Approximate values: calculated results with some random noise added.

Note on arsenic incorporated in the film on the silicon site surrounded by 2 titanium and 4 silicon atoms (site 1) in sample 6 of silicon contacted with amorphous Ti₀.₅₀Si₀.₅₀: electron barrier height shift with approximate r2SCAN (Ansatz, on VASP's structure, cutoff ev: 600) is -0.03 eV.
Approximate HSE06 puts the energy of the impurity replacing Si in the third atomic layer of Si₀.₇₅Ge₀.₂₅ with respect to the main interface site for aluminum occupying germanium or silicon sites at the interface of silicon grown on (001)-oriented Si₀.₇₅Ge₀.₂₅ (1.66×10¹⁴ per cm²) (remark: the alloy is an ordered stand-in) at about 0.0 eV.
Applied to iron substituted for gallium or indium at the interface between In₀.₂₅Ga₀.₇₅As and the GaAs(001) substrate (1.56×10¹⁴ per cm²), approximate HSE06 gives the band offset shift (In₀.₂₅Ga₀.₇₅As − GaAs) as 0.00 eV.
For a Ga–vacancy defect pair (Ga_Mg–V_Mg) in magnesium monoxide (MgO), the Eb (energy released on pairing) for neutral defects at the approximate HSE06 level of theory is about 5.99 eV.
